Learned estimates of DFT results:

Q: What does ML-DFT (r2SCAN) give for triclinic Br₈CaSn₂TeU (P1̄)?
A: The ε_elec from r2SCAN is 4.53.

Q: What does ML-hybrid DFT (HSE06) give for trigonal In₂Mg₂S₂Se₃ (P3̄m1)?
A: The electronic contribution to the dielectric constant is 5.77.

Q: What does ML-DFT (r2SCAN) give for cubic Mg₄O₁₂SeTl₆ (I4̄3m)?
A: The ε_elec from r2SCAN is 4.98.

Q: What does ML-r2SCAN and r2SCAN+rVV10 give for monoclinic Ba₂F₁₀Zn₃ (C2/m)?
A: The electronic contribution to the dielectric constant is 2.49.